Properties predicted by machine learning for real and hypothetical materials.

BeV₂O₆ (#5) | ML-r2SCAN+U | predicted energy gap 3.08 eV
Ba₇Ge₄S₅ (#6) | ML-r²SCAN | predicted energy gap 0.93 eV